# Properties predicted by machine learning

| Crystal | Symmetry | System | Theory | Remark | Result |
|---|---|---|---|---|---|
| mercury(II) chromate | C2/c | - | ML-r2SCAN meta-GGA | - | formation energy -1.35 eV per atom |
| In$_{8}$MoAs$_{7}$S$_{32}$ | I$\bar{4}$ | v$_\text{Mo}$, optimal growth conditions for forming the defect | ML-r2SCAN+rVV10 with HSE06 band edges | further charges may be stable | formation energy with Fermi level in mid gap 1.21 eV |
| NiRhF$_{5}$ | C2/c | (001) surface plane | ML-r2SCAN meta-GGA | - | ionization potential 7.17 eV |
| PbSn in contact with a-HfO$_{2}$, with 7 interfacial O atoms per nm² | - | - | ML-r2SCAN meta-GGA | a learned potential made the glass; this method failed a lab check | effective work function 4.82 eV |